Predictions of a model fitted to DFT for known or invented materials (not simulated directly)

Sm2MgHfO6 (P2_1/c) (T/K = 300) was studied in ML-r2SCAN, where its percent 4-phonon contribution to τ⁻¹ of heat-carrying phonons equals 8.3.

Within ML-r2SCAN+rVV10, Ca3SbP (P2_1/c) (T/K = 300) is found to have a percent 4-phonon contribution to τ⁻¹ of heat-carrying phonons of 9.2.